- HgTl2Se2 in #55, Th_Se defect: ML-r²SCAN with HSE06 band edges (remark: further charges may be stable) transition level above valence band (+1/0) 0.73 eV
- Ta2Co/AlGaAs2(110) interface: ML-r²SCAN interface energy 0.99 J/m²
- GaP(110)/Rb2Se(110) heterojunction: ML-r²SCAN+rVV10 with HSE06 band edges valence offset (film less substrate) 0.99 eV
- In2AgAsSe2 in #119, Se_As defect: ML-r²SCAN+rVV10 with HSE06 band edges (remark: further charges may be stable) transition level above valence band (+1/0) 0.53 eV
- Al(001) coating on Ta2C(0001): ML-r²SCAN+rVV10 (remark: this method failed a lab check) work of separation 4.24 J/m²
- Ga in #194, lanthanum dissolved at low concentration: ML-r²SCAN heat of solution from its element -0.63 eV
- Pd3ZnO7 in #2: ML-r²SCAN mean lattice thermal conductivity with one isotope of each element at 300 K by the Boltzmann equation in r2SCAN 23.0 W/(m K)
- W5V9Se24 in #162: ML-r²SCAN plasma frequency 0.46 eV
- C8H8ClNO2 in P21: ML-HSE estimated band gap 4.24 eV
- glassy Si0.51Al0.32Ca0.17O1.113N0.371: ML-r²SCAN+rVV10 (remark: a learned potential made the glass) formation energy -2.62 eV/atom
- Nd3LuO6 in #5, Co_Lu defect: ML-HSE (remark: further charges may be stable; 4f levels left out) transition level above valence band (0/-1) 1.84 eV
- Ta3B4/AlGaAs2(001) interface: ML-r²SCAN interface energy 1.77 J/m²
- Li2LaZnCu9Ni5 in Fmm2: ML-r²SCAN formation energy -0.09 eV/atom
- Gd2CaSe4 in #74: ML-r²SCAN and r²SCAN+rVV10 static dielectric constant 14.5
- Al4Mg2Si5O18 in #66, Al_Si defect, in the growth limit that most favours this defect: ML-r²SCAN with HSE06 band edges (remark: further charges may be stable) formation energy with Fermi level in mid gap 0.58 eV
- alpha-Al, tungsten dissolved at low concentration: ML-r²SCAN heat of solution from its element -0.13 eV